Sr2Pd6PtSb (C2/m, No. 12) was studied in ML-hybrid DFT (HSE06), where its estimated band gap equals 0.0 eV.